Approximate values from a learned model for possibly hypothetical materials (not simulated directly).

Within ML-r²SCAN, the (101) face of GaInSe3S2 (Cc, monoclinic) (from the bulk band edges) is found to have an ionization potential of 5.92 eV.
Within ML-HSE06, the (111) face of SnHfCo2O6 (Pba2, orthorhombic) (from the bulk band edges) is found to have an ionization potential of 6.53 eV.
Within ML-r²SCAN, the (001) face of CuNaCsSi4O10 (P4/n, tetragonal) (from the bulk band edges) is found to have an ionization potential of 4.22 eV.
Within ML-HSE06, the (100) face of SnCa3P3 (P2_1/c, monoclinic) (from the bulk band edges) is found to have an ionization potential of 3.54 eV.
The (10-10) face of rosiaite-type MnSb2O6 (from the bulk band edges) was studied in ML-r²SCAN, where its ionization potential equals 6.76 eV.
Within ML-HSE06, the (112) face of SnS (Cmcm, orthorhombic) (from the bulk band edges) is found to have an ionization potential of 4.75 eV.
The (010) face of MgNa2Te2 (Cmc2_1, orthorhombic) (from the bulk band edges) was studied in ML-HSE06, where its ionization potential equals 4.92 eV.
The (111) surface of Bi2Al4O9 (Pbam) (from the bulk band edges) was studied in ML-HSE06, where its ionization potential equals 6.57 eV.
The (10-1) surface of Ba2Mn3(HPO4)2(PO4)2 (P21/c) (from the bulk band edges) was studied in ML-r2SCAN+U, where its ionization potential equals 5.61 eV.
The (100) face of ordered In0.25Al0.75N (P-43m, cubic) (from the bulk band edges) was studied in ML-r2SCAN+rVV10, where its ionization potential equals 5.50 eV.
Within ML-r2SCAN+rVV10, the (11-20) surface of LaCuTe2 (P3m1) (from the bulk band edges) is found to have an ionization potential of 4.40 eV.
The (13-3) face of C7H5BrO3 (Cm, monoclinic) (from the bulk band edges) was studied in ML-r2SCAN+rVV10, where its ionization potential equals 5.99 eV.
The (10-1) face of Cu2SrBaS3 (C2, monoclinic) (from the bulk band edges) was studied in ML-HSE06, where its ionization potential equals 4.49 eV.
The (10-2) face of C4H12O3Si (P2_1/c, monoclinic) (from the bulk band edges) was studied in ML-HSE06, where its ionization potential equals 6.83 eV.
The (0001) face of GdKO2 (R-3m, rhombohedral) (from the bulk band edges) was studied in ML-HSE06, where its ionization potential equals 2.32 eV.
Within ML-HSE06, the (10-12) face of Ra2BaO3 (P-3m1, trigonal) (from the bulk band edges) is found to have an ionization potential of 3.85 eV.
The (001) face of TiTe3Se3O17 (P-1, triclinic) (from the bulk band edges) was studied in ML-HSE06, where its ionization potential equals 8.34 eV.
Within ML-r²SCAN, the (010) face of InMgON (Pca2_1, orthorhombic) (from the bulk band edges) is found to have an ionization potential of 5.41 eV.
The (114) face of Mg3CuO4 (I4/mmm, tetragonal) (from the bulk band edges) was studied in ML-r2SCAN+U, where its ionization potential equals 4.22 eV.
Within ML-HSE06, the (001) face of Cu2TlKF6 (I422, tetragonal) (from the bulk band edges) is found to have an ionization potential of 6.92 eV.
The (011) face of CdCu2SiS4 (Pmn2_1, orthorhombic) (from the bulk band edges) was studied in ML-r²SCAN, where its ionization potential equals 5.02 eV.
Within ML-HSE06, the (101) face of UPt3Fr2S6 (C2/m, monoclinic) (from the bulk band edges) is found to have an ionization potential of 5.16 eV.
The (001) surface of Ba16Sc7U8SnO48 (P-1) (from the bulk band edges) was studied in ML-HSE06, where its ionization potential equals 3.05 eV.
The (100) face of Ba4Zr3O12Te (I222, orthorhombic) (from the bulk band edges) was studied in ML-r²SCAN, where its ionization potential equals 4.59 eV.
Within ML-HSE06, the (010) surface of BeGa6O10 (Pbcn) (from the bulk band edges) is found to have an ionization potential of 8.89 eV.
The (11-20) face of AlCsS2 (P6_3/mcm, hexagonal) (from the bulk band edges) was studied in ML-r2SCAN+U, where its ionization potential equals 4.64 eV.
The (0001) face of Hg2SiSe4 (P-3, trigonal) (from the bulk band edges) was studied in ML-HSE06, where its ionization potential equals 6.06 eV.
Within ML-HSE06, the (010) surface of Fe2Bi2TeSeO12 (Cmce) (from the bulk band edges) is found to have an ionization potential of 7.70 eV.
Within ML-HSE06, the (110) surface of Ba3Ca6Zn5Se4O22 (Pmc21) (from the bulk band edges) is found to have an ionization potential of 5.81 eV.
Within ML-r2SCAN+rVV10, the (100) face of SbSF3 (P-1, triclinic) (from the bulk band edges) is found to have an ionization potential of 7.90 eV.
Within ML-r²SCAN, the (4-3-11) surface of LuSc4In3O9 (R3) (from the bulk band edges) is found to have an ionization potential of 4.17 eV.
The (100) surface of Sm2CoRhO6 (P21/c) (from the bulk band edges) was studied in ML-r²SCAN (remark: 4f levels left out), where its ionization potential equals 4.64 eV.